Surrogate-model predictions

| compound | method | remark | interfacial work of separation [J/m^2] |
|---|---|---|---|
| Ge2ON2(010) covered by TaB2(0001) | ML-estimated r2SCAN+rVV10 | this method failed a lab check: work of separation | 3.84 |
| LiNbO2(0001) covered by SmRh(111) | ML-estimated r2SCAN+rVV10 | this method failed a lab check: work of separation | 1.94 |
| Ag(110) covered by IrO2(110) | ML-estimated r2SCAN+rVV10 | - | 1.78 |
| CdSnP2(110) covered by PdCoO2(0001) | ML-estimated r2SCAN+rVV10 | this method failed a lab check: work of separation | 3.27 |
| Ba(110)–Mo-terminated A15-structured Mo3Si(001) interface | ML-estimated r2SCAN+rVV10 | this method has passed no lab check, and failed one on pairs that react | 1.95 |
| RbLaO2(10-14) covered by CaAl4O7(110) | ML-estimated r2SCAN+rVV10 | - | 1.68 |
| CrN(100) covered by NaBr(100) | ML-estimated r2SCAN+rVV10 | - | 0.46 |
| Fm-3m SnTe(100) on Pmn21 Te2SO7(010) | ML-estimated r2SCAN+rVV10 | - | 0.22 |
| NbGe2(0001) covered by CuAu3(111) | ML-estimated r2SCAN+rVV10 | - | 2.55 |
| Hf5Ge3(10-10) covered by Co2MnSi(110) | ML-estimated r2SCAN+rVV10 | - | 4.01 |
| Bi2Te2Se(0001) covered by MgAl2Se4(0001) | ML-estimated r2SCAN+rVV10 | - | 0.2 |
| cubic ZrO2(110) covered by CdP2(100) | ML-estimated r2SCAN+rVV10 | - | 0.95 |